# Approximate values from a learned model for materials that may not exist (not first-principles results)

Within ML-r2SCAN meta-GGA, monoclinic barium magnesium disilicate (space group #14) is found to have a hole mass (along c) of 5.3 m_e.

Within ML-r²SCAN+rVV10, trigonal ErAgTe₂ (space group #156) is found to have a vibrational free energy (50 K) of 15.3 meV/atom.

Within ML-r2SCAN meta-GGA, tetragonal Zn₂Sn₃ (space group #139) is found to have a wavelength (dip in reflectance) of 539 nm.

Within ML-r2SCAN meta-GGA, hexagonal Pb₆SiO₈ (space group #186) is found to have an electron polaron mass of 0.84 m_e.

cubic CaTiBeO₄ (space group #221) was studied in ML-r2SCAN meta-GGA, where its electron polaron mass equals 1.88 m_e.

Within ML-r2SCAN meta-GGA, orthorhombic nickel trialuminide (space group #62) is found to have a size of the spin polarisation at Fermi level of 3.6 %.

Within ML-r2SCAN meta-GGA, ScHf2Li2 (space group P4/mbm) is found to have a states at the Fermi level of 0.87 per eV per atom.

hexagonal La₄Al₆ZnAg (space group #189) was studied in ML-r2SCAN meta-GGA, where its sunlight absorbed by an opaque piece equals 38.7 %.

triclinic UCl₄F (space group #2) (at 300 K) was studied in ML-r²SCAN+rVV10, where its frequency below which heat is carried (90%) equals 179 cm-1.

Within ML-r²SCAN and r²SCAN+rVV10, orthorhombic Sn₂Mo₃W₃Se₁₈ (space group #38) is found to have a refractive index of 3.25.

Within ML-r2SCAN meta-GGA, tetragonal La₃Ni₄Zn₂ (space group #123) is found to have a reflectance (633 nm) of 58.7 %.

Within ML-r²SCAN+rVV10, the bcc V(110)/tetragonal PtS(101) interface is found to have an interface dipole of -0.25 eV.

Within ML-r²SCAN+rVV10, glassy Ga₀.₅₃Sn₀.₄₇O₁.₇₃₅ (remark: a learned potential made the glass) is found to have a mean coordination of the cations of 5.29.

monoclinic potassium trifluorostannate(II) (space group #11) was studied in ML-r²SCAN+rVV10 shifted to the HSE06 gap, where its birefringence at long wavelengths equals 0.100.

Within ML-r2SCAN meta-GGA, monoclinic Na₃MoN₃ (space group #12) is found to have an electron polaron mass of 1.77 m_e.

orthorhombic Cu₃MnO₆ (space group #65) was studied in ML-r²SCAN+U, where its log moment slope with log volume equals 0.29.